Machine-learning estimates, not calculations

We ran ML-predicted r2SCAN on La_Si with a neighbouring V_Si in the +3 charge state in SiC (3C) and found that its energy barrier for diffusion (excluding formation) is 5.79 eV.